A fitted model's guesses for known or invented materials (not first-principles results):

With ML-DFT (r2SCAN), we obtain for ScAu8Ga2 (P-1) a bulk modulus B of 124 GPa. Calculations on amorphous Zn17.4In11.9Mg11.4Ga5O54.2 with ML-r²SCAN+rVV10 (remark: a learned potential made the glass) yield a gravimetric density of 5.4 g cm⁻³. Calculations on a ScAl3/AlGaN2(10-10) Schottky contact with ML-r²SCAN with HSE06 band edges (remark: this method failed a lab check) yield an n-SBH of 1.5 eV. Calculations on R-3m Bi2Se3(0001) on Pm-3m SrTiO3(100), fit 3 with ML-r²SCAN+rVV10 (remark: this method failed a lab check) yield an ideal work of separation of 0.4 J m-2. Calculations on a Cu vacancy (V_{Cu}) in SnCu3NbSrS6 (I-42m, No. 121) with ML-hybrid DFT (HSE06) (remark: further charges may be stable) yield a (0/−1) CTL above the VBM of 0.1 eV. With ML-DFT-PBEsol, we obtain for Ga6FeCa (P4/mmm, No. 123) a bulk resistivity at room temperature of 28 uOhm cm. Calculations on HfSr2SiTe6(0 1 0) (Pc, No. 7) with ML-DFT (r2SCAN) yield an ionization energy of 5.1 eV. With ML-r²SCAN+rVV10 with HSE06 band edges, we obtain for S replacing Te (S_{Te}) in SnTe (Pnma, No. 62) (remark: further charges may be stable) a (0/−1) CTL above the VBM of 0.8 eV. With ML-r²SCAN+rVV10, we obtain for amorphous Sn25.4Zr5.4Ga3O66.2 (remark: a learned potential made the glass) a formation energy E_f of -2.1 eV/atom. Calculations on SnNb4ZrSe2S13 (F-43m, No. 216) with ML-r²SCAN+rVV10 yield an effective mass (holes) of 3.2 m_e. With ML-DFT (r2SCAN), we obtain for NiZr2Sb2(1 1 0) (Pmc21, No. 26) a surface energy σ of 1.1 J m-2. With ML-DFT (r2SCAN), we obtain for ordered In1.5Ga0.5F3(01-12) (R-3, No. 148) an ionization energy of 5.1 eV. Calculations on HgAsN (P3m1, No. 156) with ML-r²SCAN and r²SCAN+rVV10 yield an ε_∞ of 10. With ML-r²SCAN+rVV10 with HSE06 band edges, we obtain for Ag(111) on LaPO4(010) (monazite structure) an n-SBH of 3.6 eV. Calculations on SbInS2O8 (C2/m, No. 12) with ML-r²SCAN+U yield a bulk modulus B of 39 GPa. Calculations on amorphous SiB1.233C1.1 (density 2.361 g/cm³) with ML-DFT (r2SCAN) (remark: a learned potential made the glass) yield an ε(0) of 15. With ML-DFT (r2SCAN), we obtain for the (100) surface of HfTiAl4 (F-43m) a work function Φ of 4.0 eV. Calculations on RbAuO (Cmcm) with ML-r²SCAN and r²SCAN+rVV10 yield an ε_∞ of 3.9. Calculations on amorphous Hf-doped Ga2O3 (23 cation % Hf) with ML-r²SCAN+rVV10 (remark: a learned potential made the glass) yield a formation energy E_f of -2.4 eV/atom. With ML-DFT-PBEsol, we obtain for AuPtBa(1 0 1) (Pnma, No. 62) a work function Φ of 2.4 eV. With ML-r²SCAN+rVV10, we obtain for SnAl2Se (I-42d, No. 122) a CBM effective mass of 0.3 m_e. Calculations on Rh3FeCa6O12 (R32, No. 155) with ML-r²SCAN+U yield a formation energy from the elements of -2.4 eV/atom. With ML-r²SCAN+rVV10, we obtain for a Xe(100)/MgS(100) stack (remark: this method failed a lab check) an ideal work of separation of 0.1 J m-2. Calculations on amorphous Pb15.9Te12.7Bi6.8Ti4.4O60.2 with ML-DFT (r2SCAN) (remark: a learned potential made the glass) yield an ε(0) of 22. With ML-r²SCAN+rVV10, we obtain for K2Be3Te3Pt4Se6 (P2/c, No. 13) (remark: without LO-TO splitting) a highest-frequency Γ mode without LO–TO splitting of 549 cm^-1. Calculations on an interstitial Au atom (Au_{i}) in lithium niobite (NbLiO2) with an ML model of the study of a defect (r²SCAN, against HSE06's band edges) (remark: further charges may be stable) yield a defect formation energy for a midgap Fermi level, minimized over the allowed atomic chemical potentials of 7.0 eV. Calculations on MgI2(0001)/trigonal Pr2O3(0001) with ML-r²SCAN+rVV10 with HSE06 band edges (remark: 4f levels left out) yield a valence band offset E_v(MgI2) − E_v(Pr2O3) of -0.3 eV. Calculations on V3N(0 1 0) (Cmc21, No. 36) with ML-DFT (r2SCAN) yield a work function Φ of 4.2 eV. Calculations on CsLiAgCl3 (Cmcm) with ML-r²SCAN+rVV10 yield an effective mass (holes) of 2.5 m_e. With ML-r²SCAN+rVV10, we obtain for amorphous Mg34Sb21Te39Se6 (remark: a learned potential made the glass) a formation energy E_f of -0.6 eV/atom. With ML-DFT (r2SCAN), we obtain for amorphous Hf22.8Sc7.7Ba6.2O63.3 (remark: a learned potential made the glass) an ε(0) of 18. Calculations on Sn3Cu6Pa2Th(1 0 3) (P-4, No. 81) with ML-DFT-PBEsol yield a work function Φ of 3.9 eV.